Estimates for ideal, clean interfaces

crystal; theory; remark; result
rock-salt ErAs(100) on top of L12 HfIr3(111); ML-estimated r2SCAN+rVV10; -; work per unit area to separate the interface into two free surfaces 2.8 J m-2
Fddd TiSi2(001) on R-3c IrF3(01-12); ML-estimated r2SCAN+rVV10; this method failed a lab check: work of separation; work per unit area to separate the interface into two free surfaces 2.29 J m-2
V(110) deposited on β-gallia-type Ga2O3(010); ML-estimated r2SCAN+rVV10; this method failed a lab check: a work of adhesion's change between two substrates; reversible work per unit area to separate the interface into two free surfaces 3.91 J m-2
Pm-3m NiAl(110) on P63/mmc NbSe2(0001); ML-estimated r2SCAN+rVV10; -; work per unit area to separate the interface into two free surfaces 1.14 J m-2
hexagonal Co(10-10) on top of rhombohedral Y2C(0001); ML-estimated r2SCAN+rVV10; -; work per unit area to separate the interface into two free surfaces 3.32 J m-2
cubic V3Ge(100) on top of tetragonal CoPt(001); ML-estimated r2SCAN+rVV10; -; work per unit area to separate the interface into two free surfaces 4.4 J m-2
I4/mcm Zr2Ni(101) on Fm-3m TaC(100); ML-estimated r2SCAN+rVV10; -; work per unit area to separate the interface into two free surfaces 3.25 J m-2
trigonal SrMg2As2(0001) on top of cubic Na2S(111); ML-estimated r2SCAN+rVV10; -; work per unit area to separate the interface into two free surfaces 0.98 J m-2
Zn(0001) on V-ended V2AlC(0001) (211 MAX structure); ML-estimated r2SCAN+rVV10; this method has passed no lab check, and failed one on pairs that react; reversible work per unit area to separate the interface into two free surfaces 3.33 J m-2
orthorhombic ScGe(111) on top of cubic Si(111); ML-estimated r2SCAN+rVV10; this method failed a lab check: work of separation; work per unit area to separate the interface into two free surfaces 2.31 J m-2
α-Pt2Si(100) on top of trigonal BaMg2As2(0001); ML-estimated r2SCAN+rVV10; this method failed a lab check: work of separation; work per unit area to separate the interface into two free surfaces 1.66 J m-2
monoclinic Ni3Sn4(100) on top of hexagonal LiO(0001); ML-estimated r2SCAN+rVV10; this method failed a lab check: work of separation; work per unit area to separate the interface into two free surfaces 2.68 J m-2
cubic LuRh2(111) on top of cubic MgSe2(100); ML-estimated r2SCAN+rVV10; this method failed a lab check: work of separation; work per unit area to separate the interface into two free surfaces 3.04 J m-2
cubic YP(100) on top of cubic BaSnO3(110); ML-estimated r2SCAN+rVV10; this method failed a lab check: work of separation; work per unit area to separate the interface into two free surfaces 1.38 J m-2
cubic V3Ge(100) on top of tetragonal Hf2Si(001); ML-estimated r2SCAN+rVV10; -; work per unit area to separate the interface into two free surfaces 4.39 J m-2
WC-type MoP(10-10) on top of hexagonal Pd2Si(0001); ML-estimated r2SCAN+rVV10; -; work per unit area to separate the interface into two free surfaces 2.57 J m-2
orthorhombic Ag3Sn(001) on top of orthorhombic CrB(021); ML-estimated r2SCAN+rVV10; -; work per unit area to separate the interface into two free surfaces 3.3 J m-2
hexagonal Ru(10-10) on top of orthorhombic Ca3SiO(100); ML-estimated r2SCAN+rVV10; this method failed a lab check: work of separation; work per unit area to separate the interface into two free surfaces 2.28 J m-2
Cc Cu2SiS3(010) on P42/nmc HfO2(100); ML-estimated r2SCAN+rVV10; -; work per unit area to separate the interface into two free surfaces 1.64 J m-2
Al3Sc(111) deposited on S-ended Ti2SC(0001); ML-estimated r2SCAN+rVV10; this method has passed no lab check, and failed one on pairs that react; reversible work per unit area to separate the interface into two free surfaces 1.94 J m-2
cubic AuZn(111) on top of cubic RbCaF3(100); ML-estimated r2SCAN+rVV10; this method failed a lab check: work of separation; work per unit area to separate the interface into two free surfaces 0.61 J m-2
P-3m1 CaCd2Sb2(0001) on Pnma Sr2Si(010); ML-estimated r2SCAN+rVV10; -; work per unit area to separate the interface into two free surfaces 1.32 J m-2
orthorhombic LaYO3(001) on top of tetragonal AlInAs2(100) [zincblende (110)]; ML-estimated r2SCAN+rVV10; -; work per unit area to separate the interface into two free surfaces 1.85 J m-2
Rh(111) deposited on TiAl-ended Ti3AlC(001); ML-estimated r2SCAN+rVV10; this method has passed no lab check, and failed one on pairs that react; reversible work per unit area to separate the interface into two free surfaces 4.83 J m-2